These calculated values have been blurred a little, so none is exact.

Our approximate r²SCAN estimate of the lowest obtained energy ΔE_min at 3.23 Å defect spacing and charge +1, measured from the closest-pair configuration for a Ge–As defect pair (Ge_Ga–As_N) in gallium(III) nitride is about 0.2 eV.
Next is a S–Ga defect pair (S_Si–Ga_Si) in elemental silicon, where approximate r²SCAN puts the lowest obtained energy ΔE_min at 3.85 Å defect spacing and charge +1, measured from the closest-pair configuration at about 0.8 eV.
For reference, the approximate r²SCAN lowest obtained energy ΔE_min at 4.52 Å defect spacing and charge 0, measured from the closest-pair configuration for an O–Mg defect pair (O_P–Mg_Ga) in gallium(III) phosphide is 1.02 eV.
[approximate r²SCAN] The lowest obtained energy ΔE_min at 3.73 Å defect spacing and charge +1, measured from the closest-pair configuration for an O–In defect pair (O_N–In_Ga) in gallium(III) nitride is about 0.09 eV.
Approximate r²SCAN lowest obtained energy ΔE_min at 3.79 Å defect spacing and charge -1, measured from the closest-pair configuration for a vacancy–Cl defect pair (V_Zn–Cl_O) in zinc(II) oxide: 1.30 eV.
Checked the approximate r²SCAN lowest obtained energy ΔE_min at 4.16 Å defect spacing and charge -3, measured from the closest-pair configuration for a N–Mg defect pair (N_O–Mg_Hf) in hafnium dioxide (Pca2_1, No. 29) and got -0.33 eV.
If you need the lowest obtained energy ΔE_min at 4.54 Å defect spacing and charge 0, measured from the closest-pair configuration for Mg on Ga's site next to S on N's site in wurtzite GaN (P63mc), approximate r²SCAN gives about 0.3 eV.
For reference, the approximate r²SCAN lowest obtained energy ΔE_min at 5.45 Å defect spacing and charge 0, measured from the closest-pair configuration for a P–Ga defect pair (P_Si–Ga_Si) in elemental silicon is 0.48 eV.
The value we adopt for the approximate r²SCAN lowest obtained energy ΔE_min at 3.61 Å defect spacing and charge +2, measured from the closest-pair configuration of a S–O defect pair (S_N–O_N) in zinc blende boron nitride is about -0.11 eV.
The short answer is that the approximate r²SCAN lowest obtained energy ΔE_min at 4.34 Å defect spacing and charge +2, measured from the closest-pair configuration for a Hf–F defect pair (Hf_In–F_O) in c-indium sesquioxide is -0.22 eV.
Approximate r²SCAN puts the lowest obtained energy ΔE_min at 3.74 Å defect spacing and charge -1, measured from the closest-pair configuration for a Mg–F defect pair (Mg_Hf–F_O) in ordered Hf0.5Zr0.5O2 (Pc, No. 7, alloy with ordered site occupancy) at 0.61 eV.
Approximate r²SCAN predicts the lowest obtained energy ΔE_min at 4.61 Å defect spacing and charge -1, measured from the closest-pair configuration for a vacancy–Al defect pair (V_Zn–Al_Zn) in indium gallium zinc oxide (P2/m, No. 10, alloy with ordered site occupancy) to be about 0.3 eV.
Modelling a N–C defect pair (N_O–C_O) in monoclinic hafnium dioxide (P2_1/c, No. 14) (remark: a level of C_O–N_O may be missing) with approximate r²SCAN, one finds that the lowest obtained energy ΔE_min at 3.64 Å defect spacing and charge -3, measured from the closest-pair configuration is about -0.18 eV.
Using approximate r²SCAN, we find that the lowest obtained energy ΔE_min at 3.23 Å defect spacing and charge 0, measured from the closest-pair configuration for an O–Al defect pair (O_N–Al_Si) in sinoite (disilicon dinitride oxide) is 1.0 eV.
As for B on Si's site next to Se on Si's site in diamond cubic Si (Fd-3m), the lowest obtained energy ΔE_min at 4.52 Å defect spacing and charge +1, measured from the closest-pair configuration with approximate r²SCAN comes out at about 0.11 eV.
Checked the approximate r²SCAN lowest obtained energy ΔE_min at 3.85 Å defect spacing and charge +2, measured from the closest-pair configuration for a Sn–Se defect pair (Sn_Si–Se_Si) in elemental silicon and got about 0.3 eV.
